Machine-learning estimates, not calculations

When Fdd2 Ba3P4(110)/R-3m RbLaO2(0001) is calculated with ML-predicted r2SCAN+rVV10, the ideal work of separation is 0.58 J m⁻². We ran ML-predicted r2SCAN+rVV10 on P63/mmc Co(10-11) on Cmcm CaAg(001) and found that its ideal work of separation is 2.4 J m⁻². We ran ML-predicted r2SCAN+rVV10 on P-4m2 Ga2AsP(100) [zincblende (110)]/Pnma Sb2Se3(100) and found that its ideal work of separation is 0.4 J m⁻². When P6/mmm YGa2(10-11)/P63/mmc Os(0001) is calculated with ML-predicted r2SCAN+rVV10, the ideal work of separation is 3.52 J m⁻².